Approximate values from a learned model for possibly hypothetical materials:

- Pt5Zn3 (No. 65): ML-r2SCAN −ε_1/ε_2 at 633 nm 0.2
- Zr2N (No. 141): ML-r2SCAN −ε_1/ε_2 at 633 nm 0.1
- Y2Ni3RhGa4 (No. 115): ML-r2SCAN −ε_1/ε_2 at 633 nm 0.4
- Y2Pt (No. 12): ML-r2SCAN −ε_1/ε_2 at 633 nm 0.1
- La5Cu4Al (No. 123): ML-r2SCAN −ε_1/ε_2 at 633 nm 0.2
- BaAgIn2Cu (No. 107): ML-r2SCAN −ε_1/ε_2 at 633 nm 0.9
- Ga3Ni3BiAu (No. 2): ML-r2SCAN −ε_1/ε_2 at 633 nm 0.3
- Ba4In3Si16Sb (No. 216): ML-r2SCAN −ε_1/ε_2 at 633 nm 0.0
- HfSc6Sb4Te2 (No. 166): ML-r2SCAN+rVV10 −ε_1/ε_2 at 633 nm 0.0
- Nb3Ni (No. 221): ML-r2SCAN −ε_1/ε_2 at 633 nm 0.4
- La2ScZrPt2 (Ibam): ML-r2SCAN −ε_1/ε_2 at 633 nm 0.1
- LaYAu2Sn4 (No. 99): ML-r2SCAN+rVV10 −ε_1/ε_2 at 633 nm 0.2
- La3SrAu4 (No. 229): ML-r2SCAN −ε_1/ε_2 at 633 nm 0.6
- ZrAu2Cd (Fm-3m): ML-r2SCAN −ε_1/ε_2 at 633 nm 0.1
- La4Pd5Au2 (No. 10): ML-r2SCAN −ε_1/ε_2 at 633 nm 0.0
- O3IrBe (No. 129): ML-r2SCAN −ε_1/ε_2 at 633 nm 0.1
- Zr2FeIn8 (No. 123): ML-r2SCAN −ε_1/ε_2 at 633 nm 0.1
- Sc4SnGe4Sb3 (No. 225): ML-r2SCAN −ε_1/ε_2 at 633 nm 0.2
- CaIr2AlGe (No. 129): ML-r2SCAN −ε_1/ε_2 at 633 nm 0.1
- MgRhAlNi (No. 216): ML-r2SCAN −ε_1/ε_2 at 633 nm 0.4
- MnAl4Ga8Ag4Pd (I4/mmm): ML-r2SCAN −ε_1/ε_2 at 633 nm 0.6
- Ba3Sr6Ca2 (No. 174): ML-r2SCAN −ε_1/ε_2 at 633 nm 1.2
- V6AuIr (No. 200): ML-r2SCAN −ε_1/ε_2 at 633 nm 0.2
- Ba7Ca7Y2Mg14Cu7 (No. 63): ML-r2SCAN −ε_1/ε_2 at 633 nm 1.0
- Mg2Pd3Al2 (R-3m): ML-r2SCAN −ε_1/ε_2 at 633 nm 1.1
- Y6VIn5 (No. 65): ML-r2SCAN −ε_1/ε_2 at 633 nm 0.0
- LiSrGa4 (No. 191): ML-r2SCAN −ε_1/ε_2 at 633 nm 0.1
- Ni3Cu3Al2 (No. 47): ML-r2SCAN −ε_1/ε_2 at 633 nm 0.5
- AgRh4Pt4 (No. 8): ML-r2SCAN −ε_1/ε_2 at 633 nm 1.0
- Ni9CuGa2 (P4/mmm): ML-r2SCAN −ε_1/ε_2 at 633 nm 0.6
- Ca3Al11 (Immm): ML-r2SCAN −ε_1/ε_2 at 633 nm 0.2
- La8Sc3Al14Pd7 (No. 25): ML-r2SCAN −ε_1/ε_2 at 633 nm 0.1